Calculated results with some random noise added

Compound; Symmetry; Case; Method; Remark; Result
monoclinic HfO2; P21/c; S on O's site next to a vacancy of Hf; approximate HSE06; S_O–v_Hf can rearrange into a lower defect; (-2/-4) level measured from the valence band maximum 3.03 eV
bulk hexagonal BN; -; 1NN complex of a single Mg atom replacing B with C substituting for B; approximate HSE06; C_B–Mg_B(-2) has rearranged away from the named sites; 0/-2 level, VBM-referenced 4.84 eV